Estimates for ideal, clean interfaces

ML-predicted r2SCAN+rVV10 gives a film of ScSi(010) on TlBr(110) (remark: this method failed a lab check: work of separation) a work of interfacial separation of 1 J m-2. ML-predicted r2SCAN+rVV10 predicts that Cmcm TaB(010) on I-42d ZnSnSb2(100) (remark: this method failed a lab check: work of separation) has a work of interfacial separation of 2.9 J m-2. ML-predicted r2SCAN+rVV10 gives a film of Nb3Si2(110) on Ag2SiO3(001) (remark: this method failed a lab check: work of separation) a work of interfacial separation of 3.3 J m-2. ML-predicted r2SCAN+rVV10 predicts that a film of Au(100) on ThN(100) has a work of interfacial separation of 2.6 J m-2.